- rhombohedral Ca₃MgTe₄ [R3̄m], Ca–Mg antisite pair, charge: 0: ML-r²SCAN+rVV10 close anti-site pair energy 0.0 eV
- VIr/ZnSe(001) stack: ML-r2SCAN γ_int 1.4 J/m^2
- tetragonal Ti₂As₂O₇ [P4/mmm]: ML-r2SCAN effective mass of holes 1.4 m_e
- GeS monolayer/Os(101̄0) interface: ML-r²SCAN+rVV10 with HSE06 band edges (remark: this method failed a lab check) Schottky barrier height for electrons 0.8 eV